# A fitted model's guesses for materials that may not exist

We ran ML-PBEsol on Rb2ZrV2C15 (space group I4/mcm) and found that its modulus of rigidity is 50 GPa.
When BiSrO<sub>2</sub>F (space group P2<sub>1</sub>/m, No. 11) is calculated with ML-r2SCAN, the modulus of rigidity is 17.8 GPa.
When a native tin interstitial (Sn<sub>i</sub>) in Sn<sub>4</sub>Ba<sub>3</sub>P<sub>6</sub> (space group P2<sub>1</sub>/m, No. 11) is calculated with ML-HSE06 (remark: further charges may be stable), the (0/+1) charge transition level above the VBM is 0.83 eV.
We ran an ML model of a calculation of effective masses (r2SCAN on HSE06+D3's structure, without spin-orbit coupling) on Lu<sub>2</sub>GeI<sub>2</sub> (space group R-3m, No. 166) and found that its avg. m<sub>h</sub>* is 0.66 m₀.
When Al<sub>0.77</sub>Zr<sub>0.23</sub>O<sub>1.61</sub> glass is calculated with ML-r2SCAN (remark: a learned potential made the glass), the static k value is 11.9.
We ran ML-r2SCAN+rVV10 on Zn<sub>5</sub>Tl<sub>4</sub>Te<sub>2</sub>Se<sub>5</sub>(001) (space group P-1, No. 2) and found that its E<sub>surf</sub> is 0.25 J/m².
We ran ML-HSE06 on CuCrAl4Se8 (space group P21/c) and found that its electronic part of the relative permittivity (ε<sub>el</sub>) is 6.26.
We ran ML-HSE06 on CrCdON (space group Pca2<sub>1</sub>, No. 29) and found that its electronic part of the relative permittivity (ε<sub>el</sub>) is 7.31.